Approximate values from a learned model for possibly hypothetical materials:

[ML-HSE] amorphous Al53Si47 oxynitride with 12% N (remark: a learned potential made the glass): estimated band gap (tail states included) = 4.76 eV
[ML-r²SCAN+rVV10 with HSE06 band edges] Pd (111) (Fm-3m) contact to In6WO12 (0001) (R-3) (remark: this method failed a lab check): n-type SBH = 0.81 eV
[ML-r²SCAN] interface between Y3Ta and a-HfSiO4 (remark: a learned potential made the glass; this method failed a lab check): effective work function = 3.70 eV
[ML-r²SCAN+rVV10] Rb2PdIBr3 [Amm2]: electron band mass = 0.76 m0
[ML-r²SCAN] ScNi3Cu2 [P6/mmm], Ni–Sc exchange defect, charge: 0: close anti-site pair energy = 2.23 eV
[ML-r²SCAN+rVV10] B0.51Si0.39Al0.05Zn0.05O1.67 glass (remark: a learned potential made the glass): tensile modulus = 40.2 GPa
[ML-r²SCAN+rVV10] Se0.73Ag0.27 glass (remark: a learned potential made the glass): density (d) = 5.80 g/cm³
[ML-r²SCAN with hybrid band edges] a-Ti0.6Zn0.4Se1.6/4H-SiC (remark: a learned potential made the glass; this method failed a lab check): conduction band discontinuity (Ti0.6Zn0.4Se1.6 relative to 4H-SiC) = 0.11 eV
[an ML model of a learned potential] amorphous As17Si6S51Te26: mass per unit volume = 3.57 g/cm³
[ML-r²SCAN] Mn3Zn2Ag4Pd43 [P-1]: B_0 = 170 GPa
[ML-r²SCAN+rVV10] C5H4Cl2Cu3As3 [P2_1/m]: electron band mass = 1.22 m0
[ML-r²SCAN] amorphous SiO2/HfO2 with a mixed-oxide dipole layer (75% Zr, 25% Nb) (remark: a learned potential made the glass; this method failed a lab check; the HfO2 is largely crystalline): Vth change = -0.087 V
[ML-r²SCAN+rVV10 with HSE06 band edges] Pd (111)/WO3 (001) interface: n-type SBH = 0.35 eV
[ML-RPBE] Hf2TiNbN4 [R-3m], (01-18) surface: RPBE adsorption energy of O = -1.23 eV
[ML-r²SCAN+rVV10] 2L-VS2Cl2 (remark: this method failed a lab check): separation energy per unit area = 0.223 J/m²
[ML-r²SCAN] La2PtIn [Cmcm]: bare plasma frequency ω_pl = 3.07 eV